Compound; Space group; Functional; Electronic permittivity
AgLi2PSe4; I-42m; ML-r²SCAN; 5.82